Estimates for ideal, clean interfaces

Q: What does ML-estimated r²SCAN+rVV10 give for a film of V5Si3(101) on KAgO(110) (remark: this method failed a lab check: work of separation)?
A: The interfacial work of separation is 1.3 J/m^2.

Q: What does ML-estimated r²SCAN+rVV10 give for a film of VNi3(101) on YbSi2(10-11)?
A: The interfacial work of separation is 3.71 J/m^2.

Task: estimate the ML-estimated r²SCAN+rVV10 result for P63/mmc AuSn(10-11) on F-43m ZnS(110) (remark: this method failed a lab check: work of separation).
Answer: interfacial work of separation 0.64 J/m^2

Task: estimate the ML-estimated r²SCAN+rVV10 result for a film of Ag(111) on BaHI(001) (remark: this method failed a lab check: work of separation).
Answer: interfacial work of separation 0.4 J/m^2

Task: estimate the ML-estimated r²SCAN+rVV10 result for a film of Cu(100) on CdAs2O6(10-12) (remark: this method failed a lab check: work of separation).
Answer: interfacial work of separation 1.48 J/m^2

Task: estimate the ML-estimated r²SCAN+rVV10 result for a film of AlB2-type YSi2(10-11) on Pd3Te2(021).
Answer: interfacial work of separation 2.02 J/m^2

Task: estimate the ML-estimated r²SCAN+rVV10 result for a film of FeAs2(101) on CsF(100).
Answer: interfacial work of separation 0.34 J/m^2

Task: estimate the ML-estimated r²SCAN+rVV10 result for a film of MgB2(10-11) on Cu2HgSiTe4(001) (remark: this method failed a lab check: work of separation).
Answer: interfacial work of separation 0.97 J/m^2